All values below are estimates from a machine-learned model of what the named method would give, not calculations or measurements. Some random noise has been added.

Estimated binding energy of the complex for neutral pair from neutral constituents (energy released on pairing) for the bromine–vacancy complex (Br<sub>Si</sub>–V<sub>Ge</sub>) in zinc-blende SiGe (an ordered alloy) (estimated hybrid DFT (HSE06)): 2.5 eV.
The estimated r²SCAN+rVV10 data give the interfacial work of separation (both surfaces relaxed, impurity retained by the one that binds it more strongly) for the Ti(0001)/SnO2(110) (rutile type) boundary decorated with an amount of Mg equivalent to 0.58 ML (remark: this method failed a lab check: a work of adhesion's change between two substrates) as 5.40 J/m².
For Ta(110) on Pd2Si(10-11) (Fe2P type) with Cl impurities at 8.2e14 cm⁻² between them (remark: not checked against measurements), the relaxed work of separation (impurity left on the energetically preferred surface) expected from estimated DFT (r2SCAN) is 0.16 J/m².
For the energy of segregation (dopant at the optimal interface site minus dopant in the semiconductor) for the F interstitial at the interface between Nb3Ge (A15) and Ge(110) (remark: an idealized interface), the estimated DFT (r2SCAN) value is about -0.7 eV.
Checked the estimated hybrid DFT (HSE06) binding energy (positive if they attract) (between neutral defects) for substitutional Ge complexed with interstitial Ru in Si-I and got -0.3 eV.
The estimated r²SCAN+rVV10 data give the separation energy per unit area (after relaxation, impurity kept on the side that minimizes the energy) for Sb(0001) on Hf-terminated HfB2(0001) (aluminium diboride type) with 9.8 atoms/nm² of Si trapped beneath the film (remark: this method has passed no lab check, and failed one on pairs that react) as 0.7 J/m².
For the work of adhesion (energy per area to part the interface into relaxed surfaces, leaving the impurity where the energy is lower) of a layer of Ir(111) on a substrate of Nb2O5(110) (B-type pentoxide type) with F at 13.6 atoms per nm² sandwiched between them (remark: this method failed a lab check: a work of adhesion's change between two substrates), estimated r²SCAN+rVV10 yields 1.0 J/m².
The estimated hybrid DFT (HSE06) result for the binding energy (positive if they attract) (between neutral defects) of O on Si's site next to interstitial Cu in diamond cubic Si (Fd-3m) is 1.29 eV.
Result for a dopant-vacancy complex of composition Se3V in Ge (germanium) after capturing one Zn atom in an interstitial position (remark: all defects neutral), estimated hybrid DFT (HSE06) level, interstitial trapping energy: 2.3 eV.
In the case of an interstitial Li atom sitting between the ScNi2Ga (relaxed from COD 1523490) film and the Si(110) surface (remark: an idealized interface), the interfacial dopant segregation energy from estimated DFT (r2SCAN) is -0.4 eV.
Next is the Hf_i-Pd_Ge associate in Ge, where estimated hybrid DFT (HSE06) puts the E_bind (positive means attraction) for neutral defects at about 2.2 eV.
This section concerns the Na/SiGe(110) interface with an interstitial Pd atom (remark: an idealized interface), whose segregation energy (final minus initial energy as the dopant leaves the semiconductor interior for the best interface site) in estimated DFT (r2SCAN) is about -1.2 eV.
